Estimates from a network trained on simulations for materials that may not exist (not calculations).

ML-DFT (r2SCAN) gives orthorhombic Mg2MnSn6 (No. 65) a visible transmittance T_vis at a film thickness of 10 nm of 15 %.
ML-DFT (r2SCAN) predicts that trigonal Mn8Cu16Ir6Pt3 (No. 143) has a visible transmittance T_vis at a film thickness of 10 nm of 18 %.
ML-DFT (r2SCAN) gives tetragonal CaAu4In5 (No. 123) a visible transmittance T_vis at a film thickness of 10 nm of 20 %.
ML-DFT (r2SCAN) gives tetragonal RhIr4Ga5 (No. 123) a visible transmittance T_vis at a film thickness of 10 nm of 30 %.
ML-DFT (r2SCAN) predicts that orthorhombic Ca2Ag4In5 (No. 71) has a visible transmittance T_vis at a film thickness of 10 nm of 23 %.
ML-DFT (r2SCAN) predicts that tetragonal BaRuRhAs2 (No. 119) has a visible transmittance T_vis at a film thickness of 10 nm of 32 %.
ML-DFT (r2SCAN) gives Y2Ir3Al9 (Cmcm) a visible transmittance T_vis at a film thickness of 10 nm of 23 %.
ML-DFT (r2SCAN) gives orthorhombic HAuZnSn (No. 47) a visible transmittance T_vis at a film thickness of 10 nm of 21 %.
ML-DFT (r2SCAN) gives tetragonal Ti2TaGe2 (No. 127) a visible transmittance T_vis at a film thickness of 10 nm of 26 %.
ML-DFT (r2SCAN) predicts that Ca2LaIr2 (Immm) has a visible transmittance T_vis at a film thickness of 10 nm of 27 %.
ML-DFT (r2SCAN) predicts that monoclinic Pd8IrSb2 (No. 12) has a visible transmittance T_vis at a film thickness of 10 nm of 23 %.
ML-DFT (r2SCAN) predicts that hexagonal La2Cu5Ag12 (No. 182) has a visible transmittance T_vis at a film thickness of 10 nm of 38 %.
ML-DFT (r2SCAN) gives tetragonal USbTe (No. 139) a visible transmittance T_vis at a film thickness of 10 nm of 46 %.
ML-DFT (r2SCAN) predicts that CeScCr2C3 (Cm) has a visible transmittance T_vis at a film thickness of 10 nm of 30 %.
ML-DFT (r2SCAN) gives Dy8In8GaSb3 (P3m1) a visible transmittance T_vis at a film thickness of 10 nm of 21 %.
ML-r2SCAN+rVV10 predicts that AgSbSe (Pmn21) has a visible transmittance T_vis at a film thickness of 10 nm of 31 %.
ML-DFT (r2SCAN) predicts that rhombohedral SrRu2IrGa4 (No. 166) has a visible transmittance T_vis at a film thickness of 10 nm of 30 %.
ML-DFT (r2SCAN) predicts that tetragonal CaCuRuO4 (No. 107) has a visible transmittance T_vis at a film thickness of 10 nm of 69 %.
ML-DFT (r2SCAN) predicts that orthorhombic ScFe4Ir8 (No. 42) has a visible transmittance T_vis at a film thickness of 10 nm of 12 %.
ML-DFT (r2SCAN) gives orthorhombic DyAg2Zn10 (No. 69) a visible transmittance T_vis at a film thickness of 10 nm of 21 %.
ML-DFT (r2SCAN) gives orthorhombic Co4Si6Ni4Ir3Pd2Rh6 (No. 35) a visible transmittance T_vis at a film thickness of 10 nm of 21 %.
ML-DFT (r2SCAN) predicts that tetragonal Hg5Pt2As (No. 140) has a visible transmittance T_vis at a film thickness of 10 nm of 22 %.
ML-DFT (r2SCAN) predicts that tetragonal SrIr2InGe (No. 129) has a visible transmittance T_vis at a film thickness of 10 nm of 26 %.
ML-DFT (r2SCAN) predicts that tetragonal Sr4La2YRh2 (No. 115) has a visible transmittance T_vis at a film thickness of 10 nm of 41 %.
ML-DFT (r2SCAN) predicts that hexagonal Ta4InC2P (No. 187) has a visible transmittance T_vis at a film thickness of 10 nm of 25 %.
ML-DFT (r2SCAN) predicts that CaZn2Sr (Fm-3m) has a visible transmittance T_vis at a film thickness of 10 nm of 36 %.
ML-DFT (r2SCAN) predicts that Al6Pd5Sn (Immm) has a visible transmittance T_vis at a film thickness of 10 nm of 25 %.
ML-DFT (r2SCAN) gives hexagonal Nb4C2AsSe (No. 187) a visible transmittance T_vis at a film thickness of 10 nm of 27 %.
ML-DFT (r2SCAN) predicts that Y2IrZnC (P4/mmm) has a visible transmittance T_vis at a film thickness of 10 nm of 30 %.
ML-DFT (r2SCAN) predicts that Sc6Pt5Ge (P2/m) has a visible transmittance T_vis at a film thickness of 10 nm of 50 %.
ML-DFT (r2SCAN) gives orthorhombic Na3Sr3Cd (No. 44) a visible transmittance T_vis at a film thickness of 10 nm of 69 %.
ML-DFT (r2SCAN) predicts that monoclinic ScBa3P4 (No. 13) has a visible transmittance T_vis at a film thickness of 10 nm of 59 %.